Formula	Functional	Remark	Static dielectric constant
non-crystalline hafnium aluminum zirconium oxide (Al/(Hf+Al+Zr) = 0.3, Zr/(Hf+Al+Zr) = 0.27)	ML-r²SCAN	a learned potential made the glass	17.5
non-crystalline niobium silicon barium oxide (Si/(Nb+Si+Ba) = 0.18, Ba/(Nb+Si+Ba) = 0.16)	ML-r²SCAN	a learned potential made the glass	16.7
non-crystalline IGZO (In:Zn:Ga = 47:28:25)	ML-r²SCAN	a learned potential made the glass	14.3
non-crystalline zirconium yttrium oxide (Zr0.83Y0.17O1.915)	ML-r²SCAN	a learned potential made the glass	23.2
amorphous Al42Ti38Ge20 oxide	ML-r²SCAN	a learned potential made the glass	13.5
non-crystalline YSiON (25.2 at.% Y, 14.2 at.% Si, 49.7 at.% O and 10.9 at.% N)	ML-r²SCAN	a learned potential made the glass	14.7
non-crystalline Se-Ga-Ge (33 at.% Ga and 9 at.% Ge, balance Se)	ML-r²SCAN	a learned potential made the glass	12.0
non-crystalline bismuth zinc oxide (Zn/(Bi+Zn) = 0.47)	ML-r²SCAN	a learned potential made the glass	20.5
amorphous C60Ni33H7 at 3.063 g/cm³	ML-r²SCAN	a learned potential made the glass	14.3
non-crystalline Te-Fe-Ge (40 at.% Fe and 14 at.% Ge, balance Te)	ML-r²SCAN	a learned potential made the glass	19.9
non-crystalline AlBiON (24.9 at.% Al, 17.3 at.% Bi, 46.8 at.% O and 11 at.% N)	ML-r²SCAN	a learned potential made the glass	16.0
amorphous La90Mo10 oxide	ML-r²SCAN	a learned potential made the glass	25.5